# Neural-network predictions for known or invented materials (not simulated directly)

GaInPd₂Sr in P4/nmm, (110) surface
functional: an ML model of the study of adsorption in HSE06+D4 (starting from r2SCAN's structures)
ΔE_H* (HSE06+D4): -0.47 eV

Co₅Tb₃Ca₂C₆S₄ in R3̄m, (112̄0) surface
functional: ML-RPBE
RPBE ΔE_ads(*O): -1.11 eV

GdGeIn2 in Cmcm, (010) surface
functional: ML-BEEF-vdW, on RPBE's structures
BEEF-vdW-computed energy of adsorption for CO: -0.50 eV

RuPd2Zn9 in I4/mmm, (1112) surface
functional: an ML model of the study of adsorption in HSE06 (starting from r2SCAN's structures)
ΔE_C* (HSE06): 3.34 eV

In₁₀TaZr₂Si₅ in C2/m, (201̄) surface
functional: ML-RPBE
OH adsorption energy (RPBE): -0.30 eV

Ir₃Sc₂Si in P6₃/mmc, (0001) surface
functional: ML-RPBE
RPBE ΔE_ads(*H): -0.51 eV

Co₂KTe₃ in P2₁/m, (102̄) surface
functional: ML-DFT (r2SCAN)
ΔE_H₂O* (r2SCAN): -0.39 eV

Zn₂Ni₄N in Fd3̄m, (100) surface
functional: ML-RPBE
RPBE ΔE_ads(*N): 0.43 eV

Co₃NiB₄ in Pm, (012) surface
functional: ML-RPBE
RPBE ΔE_ads(*O): -0.50 eV

Ho₂SiAgPd₄Au₇ in Fmm2, (110) surface
functional: ML-RPBE
RPBE ΔE_ads(*N): 0.71 eV

Zn₄TaZr in F4̄3m, (110) surface
functional: ML-DFT (r2SCAN)
S adsorption energy (r2SCAN): -3.24 eV

CuGe₂ in Fm3̄m, (111) surface
functional: ML-RPBE
RPBE ΔE_ads(*O): 0.72 eV

Ti₅Si₂C₃ in R3̄m, (0001) surface
functional: an ML model of the study of adsorption in HSE06 (starting from r2SCAN's structures)
ΔE_O* (HSE06): -3.32 eV

Bi10O13 in C2/m, (010) surface
functional: ML-DFT (r2SCAN)
H adsorption energy (r2SCAN): -0.34 eV

Al₈Ca₃Ba in P3m1, (112̄0) surface
functional: ML-BEEF-vdW, on RPBE's structures
adsorption energy ΔE_S calculated with the BEEF-vdW functional: -2.43 eV

InRh₃Ta₂ in P3̄m1, (112̄0) surface
functional: an ML model of the study of adsorption in HSE06+D4 (starting from r2SCAN's structures)
ΔE_H* (HSE06+D4): -0.90 eV

NiMg₄O₅ in C2/m, (111̄) surface
functional: an ML model of the study of adsorption in HSE06+D4 (starting from r2SCAN's structures)
ΔE_ads(H₂O) at the HSE06-D4 level: -0.79 eV

MnPd3Ge2 in Pnma, (101) surface
functional: ML-RPBE
RPBE ΔE_ads(*H): -0.11 eV

GaTa₄N₂ in Cmcm, (130) surface
functional: ML-DFT (r2SCAN)
C adsorption energy (r2SCAN): 1.25 eV

SnGeO₄ in Cmmm, (100) surface
functional: ML-RPBE
RPBE ΔE_ads(*H): -0.94 eV

Os₂YSiC in Cmcm, (130) surface
functional: ML-DFT (r2SCAN)
O adsorption energy (r2SCAN): -1.49 eV

Ta3Ni2B3IrPt5 in Cmcm, (010) surface
functional: an ML model of the study of adsorption in HSE06+D4 (starting from r2SCAN's structures)
ΔE_ads(H₂O) at the HSE06-D4 level: -0.68 eV

Ag2In8Sn in P-1, (01-1) surface
functional: an ML model of the study of adsorption in HSE06+D4 (starting from r2SCAN's structures)
ΔE_ads(CO) at the HSE06-D4 level: -0.31 eV

La4AuAl3 in P4/mmm, (101) surface
functional: ML-RPBE
RPBE ΔE_ads(*C): 2.00 eV

CaPdPt2 in P4/mmm, (101) surface
functional: ML-RPBE
RPBE ΔE_ads(*H): -0.61 eV

AlGa₂Mg₂ in P4/mbm, (001) surface
functional: ML-DFT (r2SCAN)
H adsorption energy (r2SCAN): -0.04 eV

Au₇Sr₃Ge₄ in C2/m, (100) surface
functional: ML-RPBE
RPBE ΔE_ads(*H): 0.01 eV

Au₃W₃Pd₁₆Li₂ in P3̄m1, (011̄2) surface
functional: ML-RPBE
CO adsorption energy (RPBE): -1.39 eV

Ca2Rh2In in C2/c, (301) surface
functional: ML-RPBE
RPBE ΔE_ads(*N): -0.04 eV

BaPt2Ga3 in Cmcm, (001) surface
functional: ML-BEEF-vdW, on RPBE's structures
adsorption energy ΔE_N calculated with the BEEF-vdW functional: 0.33 eV

Sn2O4Se in Cm, (110) surface
functional: an ML model of the study of adsorption in HSE06+D4 (starting from r2SCAN's structures)
ΔE_ads(OH) at the HSE06-D4 level: 0.55 eV

Th3Zr2Sb2S in P4/mmm, (221) surface
functional: an ML model of the study of adsorption in HSE06 (starting from r2SCAN's structures)
OH adsorption energy (HSE06): -2.30 eV